{"compound": "wolframite-type InTaO4 (010) with an Al (001) overlayer", "method": "ML-r2SCAN+rVV10 with HSE06 band edges", "electron barrier [eV]": 0.98}
{"compound": "lithium niobate-type LiNbO3 (11−20) with a Pd (001) overlayer", "method": "ML-r2SCAN+rVV10 with HSE06 band edges", "electron barrier [eV]": 1.37}
{"compound": "K2NiF4-type Sr2TiO4 (001) with a Zr (0001) overlayer", "method": "ML-r2SCAN+rVV10 with HSE06 band edges", "electron barrier [eV]": -0.23}
{"compound": "Mg-terminated cubic perovskite-type KMgF3 (001) with a Cu (001) overlayer", "method": "ML-r2SCAN+rVV10 with HSE06 band edges", "electron barrier [eV]": 4.51}
{"compound": "Ba(110) on La2SiO5(100) (X1 oxyorthosilicate structure)", "method": "ML-r2SCAN+rVV10 with HSE06 band edges", "electron barrier [eV]": 1.25}
{"compound": "orthorhombic perovskite-type NaTaO3 (120) with an Al (001) overlayer", "method": "ML-r2SCAN+rVV10 with HSE06 band edges", "electron barrier [eV]": -0.17}
{"compound": "baryte-type BaSO4 (100) with a Bi (0001) overlayer", "method": "ML-r2SCAN+rVV10 with HSE06 band edges", "electron barrier [eV]": 3.32}
{"compound": "Ni(111) on La2O3(0001) (A-type sesquioxide structure)", "method": "ML-r2SCAN+rVV10 with HSE06 band edges", "electron barrier [eV]": 2.14}
{"compound": "scheelite-type SrMoO4 (112) with a V (110) overlayer", "method": "ML-r2SCAN+rVV10 with HSE06 band edges", "electron barrier [eV]": 0.73}
{"compound": "Ce(111) on MgO(001) (rock salt structure)", "method": "ML-r2SCAN+rVV10 with HSE06 band edges", "electron barrier [eV]": 2.13}
{"compound": "andalusite-type Al2SiO5 (101) with a Re (0001) overlayer", "method": "ML-r2SCAN+rVV10 with HSE06 band edges", "electron barrier [eV]": 2.83}
{"compound": "orthorhombic perovskite-type NaTaO3 (010) with a Sn (100) overlayer", "method": "ML-r2SCAN+rVV10 with HSE06 band edges", "electron barrier [eV]": 0.43}
{"compound": "shcherbinaite-type V2O5 (001) with a Hf (0001) overlayer", "method": "ML-r2SCAN+rVV10 with HSE06 band edges", "electron barrier [eV]": 0.41}
{"compound": "Sn(100) on Zr-ended SrZrO3(010) (orthorhombic perovskite structure)", "method": "ML-r2SCAN+rVV10 with HSE06 band edges", "electron barrier [eV]": 1.74}
{"compound": "Y(0001) on AlF3(11−20) (rhombohedral trifluoride structure)", "method": "ML-r2SCAN+rVV10 with HSE06 band edges", "electron barrier [eV]": 2.58}
{"compound": "Sn(100) on Y2O3(110) (bixbyite structure)", "method": "ML-r2SCAN+rVV10 with HSE06 band edges", "electron barrier [eV]": 2.09}